## gallium beta-alumina (Al11GaO17), point defect Al_{i}, in the growth environment that most promotes this defect
ML-r²SCAN with HSE06 band edges results
remark: further charges may be stable
energy of defect formation with the Fermi level at the gap centre: 3.20 eV

## InNb3V4 (P4/mmm, #123)
ML-r²SCAN results
plasma energy ħω_p: 2.66 eV

## CoMo3Se6 (P2/m, #10)
ML-r²SCAN+rVV10 results
formation energy per atom: -0.56 eV per atom

## PZO (PbZrO3) (Pbam, #55), point defect F_{O}, in the growth environment that most promotes this defect
ML-r²SCAN with HSE06 band edges results
remark: further charges may be stable
energy of defect formation with the Fermi level at the gap centre: -0.05 eV

## Ba3O6Si (P-3m1, #164)
ML-r²SCAN results
CBM effective mass: 1.26 m0

## a-Ba0.41Hf0.33Zr0.26O1.59
ML-r²SCAN+rVV10 results
remark: a learned potential made the glass
Young's modulus E: 75 GPa

## Ge2LiNi2Y (P-3m1, #164)
ML-r²SCAN results
predicted bandgap: 0.00 eV

## junction between PbHfxTi1−xO3 (x = 0.25) and LaGaxSc1−xO3 (x = 0.25) grown on NaNbO3(001)
an ML model of a dielectric-dependent hybrid with spin–orbit coupling results
remark: this method failed a lab check
VBO (PbHf0.25Ti0.75O3 − LaGa0.25Sc0.75O3): 1.08 eV